Rough figures, taken from calculations and perturbed at random

The first-neighbour pair formed by the Zr_Al substitutional defect and Ga on the Al sublattice in α-Al2O3 was studied in approximate HSE06, where its equilibrium binding energy at mid-gap equals 0.08 eV.